Surrogate-model predictions

- P4/mmm K2PtCl4(201) on Cmcm InPO4(010): ML-r2SCAN+rVV10 ideal work of separation (W_sep) 0.85 J m⁻²
- ScPd3(110) [Pm-3m]/HfB2(0001) [P6/mmm]: ML-r2SCAN+rVV10 ideal work of separation (W_sep) 5.25 J m⁻²